Surrogate-model predictions

We ran ML-r²SCAN on non-crystalline Hf0.4Zr0.31Al0.2Ba0.09O1.14N0.44 (remark: a learned potential made the glass) and found that its static relative permittivity εr is 19.7.